Na2Co2GeO6 (C2/m)
functional: ML-r2SCAN
energy of cohesion: 4.64 eV/atom

Sn<sub>4</sub>Co<sub>2</sub>Y<sub>3</sub> (C2/m, monoclinic)
functional: ML-r2SCAN
energy of cohesion: 4.41 eV/atom

TiNi<sub>5</sub>TeGa (Cmmm, orthorhombic)
functional: ML-r2SCAN+rVV10
energy of cohesion: 4.70 eV/atom

Rh<sub>2</sub>BaGeP (I4mm, tetragonal)
functional: ML-r2SCAN
energy of cohesion: 5.03 eV/atom

ThV2CuB2O8 (P-1)
functional: ML-r2SCAN
energy of cohesion: 6.50 eV/atom

CaCo2Pt2 (I4/mmm)
functional: ML-r2SCAN
energy of cohesion: 4.99 eV/atom

Ta3Pd3Te14 (P21/m)
functional: ML-r2SCAN
energy of cohesion: 3.79 eV/atom

Mg<sub>2</sub>PN<sub>3</sub> (Imm2, orthorhombic)
functional: ML-r2SCAN
energy of cohesion: 4.53 eV/atom